Calculated results with some random noise added

Task: estimate the approximate hybrid DFT (HSE06) result for the antimony–vacancy pair (E center) in Si.
Answer: binding energy of the complex for neutral pair from neutral constituents (isolated defects minus complex) 1.96 eV

Q: What does approximate hybrid DFT (HSE06) give for O on C's site next to O on C's site in C [Fd-3m]?
A: The (+/0) CTL above the VBM is 2.26 eV.

Q: What does approximate hybrid DFT (HSE06) give for a hydrogen interstitial complexed with an aluminum monovacancy in θ-Al2O3 [C2/m] (remark: v_Al(-3) may not be converged)?
A: The binding energy of the complex for Fermi level in the middle of the gap (isolated defects minus complex) is 3.23 eV.

Task: estimate the approximate hybrid DFT (HSE06) result for an oxygen monovacancy complexed with oxygen-site carbon in monoclinic ZrO2 (remark: C_O–v_O(+8) is lower with its parts further apart; the host may rearrange around C_O–v_O(+8); C_O–v_O(+8) may not be converged; C_O(+6) may not be converged).
Answer: binding energy of the complex for C(O)⁶⁺ + V(O)²⁺ ⇌ (C(O)-V(O))⁸⁺ (isolated defects minus complex) -1.82 eV

Task: estimate the approximate hybrid DFT (HSE06) result for gallium-site magnesium complexed with nitrogen-site fluorine in GaN.
Answer: binding energy of the complex for F(N)²⁺ + Mg(Ga)⁻ ⇌ (F(N)-Mg(Ga))⁺ (isolated defects minus complex) 1.31 eV

Q: What does approximate hybrid DFT (HSE06) give for a hydrogen interstitial complexed with a lattice vacancy in Ge?
A: The binding energy of the complex for V(Ge)⁻ + H(i)⁺ ⇌ (V(Ge)-H(i))⁰ (isolated defects minus complex) is 1.77 eV.

Task: estimate the approximate hybrid DFT (HSE06) result for an oxygen monovacancy complexed with oxygen-site nitrogen in monoclinic HfO2 [P2_1/c] (remark: the host may rearrange around N_O–v_O(+7); N_O–v_O(+7) may not be converged; N_O(+5) may not be converged).
Answer: binding energy of the complex for N(O)⁵⁺ + V(O)²⁺ ⇌ (N(O)-V(O))⁷⁺ (isolated defects minus complex) -0.91 eV

Q: What does approximate hybrid DFT (HSE06) give for Al on Si's site next to As on Si's site in alpha-quartz SiO2 [P3221]?
A: The (0/2−) CTL above the VBM is 5.54 eV.

Q: What does approximate hybrid DFT (HSE06) give for phosphorus-site sulfur complexed with a phosphorus-on-indium antisite defect in InP?
A: The binding energy of the complex for Fermi level at the valence band maximum (isolated defects minus complex) is -0.81 eV.

Q: What does approximate DFT (r2SCAN) give for diffusion of the N(Si)-V(Si) complex in 3C-SiC [F-43m] (-1 charge state, unpaired electrons: 2)?
A: The E_mig for 3D diffusion is 6.89 eV.

Q: What does approximate hybrid DFT (HSE06) give for Mg on Si's site next to Mg on Si's site in beta-Si3N4 [P63/m] (remark: the host may rearrange around Mg_Si–Mg_Si(+1); a lower state of Mg_Si–Mg_Si(+1) may be missing; the host may rearrange around Mg_Si–Mg_Si(0))?
A: The (+/0) CTL below the CBM is 5.61 eV.

Q: What does approximate hybrid DFT (HSE06) give for a hafnium monovacancy complexed with a silicon-on-hafnium antisite defect in HfSiO4 [I4_1/amd]?
A: The binding energy of the complex for Si(Hf)⁰ + V(Hf)⁰ ⇌ (Si(Hf)-V(Hf))⁰ (isolated defects minus complex) is 2.31 eV.

Task: estimate the approximate hybrid DFT (HSE06) result for Fe on Ga's site next to S on O's site in beta-Ga2O3 [C2/m] (remark: Fe_Ga–S_O(+5) may not be converged; the host may rearrange around Fe_Ga–S_O(+5); S_O(+4) may not be converged; the host may rearrange around S_O(+4)).
Answer: binding energy of the complex for Fe(Ga)⁺ + S(O)⁴⁺ ⇌ (Fe(Ga)-S(O))⁵⁺ (isolated defects minus complex) 0.47 eV

Q: What does approximate hybrid DFT (HSE06) give for a vacancy of Zn next to interstitial H in InGaZnO4 [P2/m] (an ordered alloy) (remark: the host may rearrange around v_Zn–H_i(+1); the host may rearrange around v_Zn(0))?
A: The binding energy of the complex for V(Zn)⁰ + H(i)⁺ ⇌ (V(Zn)-H(i))⁺ (isolated defects minus complex) is 1.69 eV.

Q: What does approximate hybrid DFT (HSE06) give for diffusion of the F(O)-V(O) complex in α-quartz GeO2 [P3_121] (+3 charge state) (remark: The guest and the vacancy have formal charges of one sign, so they may repel, and be kept together only by the definition; In r2SCAN a form with the empty site further from the guest, or the host further rearranged, lies up to 0.2 eV below the lowest compact form)?
A: The barrier to migration in the [0 0 1] direction is 1.84 eV.

Q: What does approximate hybrid DFT (HSE06) give for Zn on Cu's site next to Zn on Cu's site in Cu2O [Pn-3m] (remark: the host may rearrange around Zn_Cu–Zn_Cu(-1))?
A: The binding energy of the complex for Zn(Cu)⁻ + Zn(Cu)⁰ ⇌ (Zn(Cu)-Zn(Cu))⁻ (isolated defects minus complex) is 0.98 eV.